- AlAs1−xSbx (x = 0.3125)/AlxGa1−xP (x = 0.5625) heterojunction, coherently strained to (110)-oriented GaAs: ML-HSE06 + spin-orbit coupling (remark: this method failed a lab check) valence band discontinuity ΔE_v (positive if higher in AlAs0.6875Sb0.3125) 0.76 eV
- Hg4Li3NbS4Se4(111) surface (space group P-4): ML-r2SCAN meta-GGA specific surface energy 0.29 J m⁻²
- Mo(110)/ZrC(001) interface: ML-r2SCAN+rVV10 (remark: this method failed a lab check) W_sep 3.44 J m⁻²
- Mn in Al at 400 K: ML-r2SCAN meta-GGA GB segregation free energy -0.10 eV
- InxGa1−xP (x = 0.8125)/AlAs1−xSbx (x = 0.1875) heterojunction, coherently strained to (001)-oriented InP: ML-HSE06 + spin-orbit coupling (remark: this method failed a lab check) conduction band discontinuity ΔE_c (positive if higher in AlAs0.8125Sb0.1875) 0.35 eV
- CaCrSi (space group P4/nmm), (001) surface: ML-RPBE energy of carbon adsorption with the revised Perdew–Burke–Ernzerhof (RPBE) functional 2.80 eV
- CrGa2Hf6(101) surface (space group P4/mmm): an ML model of the study of adsorption in HSE06 (starting from r2SCAN's structures) HSE06 adsorption energy of H -1.20 eV
- Cl3KMn (space group Pm-3m): ML-r2SCAN+U and HSE06 low-frequency dielectric constant 14.0
- Mn3Pd3Sb4Sc (space group P-43m): ML-r2SCAN meta-GGA heat of formation -0.53 eV per atom
- Au(001)/NaCl(001) interface: ML-r2SCAN+rVV10 (remark: this method failed a lab check) W_sep 0.43 J m⁻²
- a-In–Si–W–Ga–O (23.4 at.% In, 6.6 at.% Si, 3.6 at.% W, 2.9 at.% Ga and 63.5 at.% O): ML-r2SCAN meta-GGA (remark: a learned potential made the glass) static dielectric constant 13.4
- amorphous FeCoNiB alloy (atomic ratio Fe:Co:Ni:B = 70:11:9:10): ML-r2SCAN meta-GGA (remark: a learned potential made the glass) mass per unit volume 7.73 g/cc
- ErNaS2 (space group R-3m), Mg at the Na position, under the most favorable growth conditions for the defect: ML-r2SCAN with HSE06 band edges (remark: further charges may be stable) defect formation energy at mid-gap -0.81 eV
- CuZn2InSe4 (space group Cm): ML-r2SCAN meta-GGA shear modulus G 25.3 GPa
- Ba4TiP4 (space group P-43n): ML-HSE06 hybrid DFT predicted bandgap energy 1.77 eV
- F12Fe2KLi2Rb3 (space group R3m): ML-r2SCAN meta-GGA shear modulus G 22.7 GPa